Within ML-r2SCAN+D3, Ge30Si15Te21Se34 glass (remark: a learned potential made the glass) is found to have an energy of formation (E_form) of -0.11 eV/atom.
Within ML-DFT (r2SCAN), (SiO2)0.75(La2O3)0.169(Y2O3)0.081 glass (remark: a learned potential made the glass) is found to have an energy of formation (E_form) of -3.28 eV/atom.